Properties predicted by machine learning for real and hypothetical materials (not first-principles results).

a-Si24.9Ta8.8Al1.4O46.7N18.2 | ML-r2SCAN (remark: a learned potential made the glass) | energy of formation (E_form) -2.30 eV atom⁻¹
In0.5625Ga0.4375As0.3125P0.6875/GaAs1−xSbx (x = 0.1875) heterojunction, strained to InP (001) | ML-HSE06+SOC (remark: this method failed a lab check) | valence band offset of In0.5625Ga0.4375As0.3125P0.6875 with respect to GaAs0.8125Sb0.1875 -0.45 eV